Predictions of a model fitted to DFT for materials that may not exist:

We ran ML-DFT-r2SCAN on Sc and Sr on each other's sites in SrSc2O4 (space group Pnma) (charge: 0) and found that its swap energy ΔE$_{swap}$ for two nearby atoms is 2.69 eV.